{"formula": "ZnCd2O3", "sg": "R-3m", "case": "(10-14) surface", "xc": "ML-r²SCAN", "VBM depth below vacuum [eV]": 5.00}
{"formula": "Bi2Te3 monolayer in contact with TiN(100)", "xc": "ML-r2SCAN+rVV10 with HSE06 band edges", "remark": "this method failed a lab check", "φBn [eV]": -0.89}
{"formula": "In2AlP3", "sg": "Imm2, no. 44", "case": "temperature: 300", "xc": "ML-r²SCAN", "mean κ_lat at 300 K with no phonon–isotope scattering (r2SCAN phonon BTE) [W/m·K]": 36}
{"formula": "K2NO3", "sg": "C2/m", "xc": "ML-r2SCAN+rVV10", "shear modulus G [GPa]": 13.5}
{"formula": "amorphous Ge44As7Se44S5", "xc": "ML-r2SCAN+D3", "remark": "a learned potential made the glass", "energy of formation [eV per atom]": -0.12}
{"formula": "Ca2SiTe3", "sg": "P-4m2", "case": "neutral Te vacancy, Te-rich", "xc": "ML-r2SCAN+rVV10", "ΔEf [eV]": 1.99}
{"formula": "amorphous Ge16Te56S28", "xc": "ML-r2SCAN+rVV10", "remark": "a learned potential made the glass", "density ρ [g cm⁻³]": 4.67}
{"formula": "amorphous Ge7Te56S37", "xc": "ML-r2SCAN+rVV10", "remark": "a learned potential made the glass", "density ρ [g cm⁻³]": 4.60}
{"formula": "ζ-Fe2N-type Mo2C(101)/Ru(0001) interface", "xc": "ML-r2SCAN+rVV10", "remark": "this method failed a lab check", "work of separation [J/m²]": 4.55}
{"formula": "a-Hf0.6Mg0.4O1.6/InGaAs2 interface", "xc": "ML-r2SCAN with hybrid band edges", "remark": "a learned potential made the glass; this method failed a lab check", "CBO (Hf0.6Mg0.4O1.6 − InGaAs2) [eV]": 2.94}
{"formula": "NdGaTe2", "sg": "P21/m", "case": "interstitial Te, in the growth that favours it most", "xc": "ML-r2SCAN+rVV10 with HSE06 band edges", "remark": "further charges may be stable", "formation energy (EF = Eg/2) [eV]": 2.37}
{"formula": "Ta3NbCd4O14", "sg": "C2, no. 5", "xc": "ML-GW (G0W0 from r2SCAN)", "predicted E_gap [eV]": 4.15}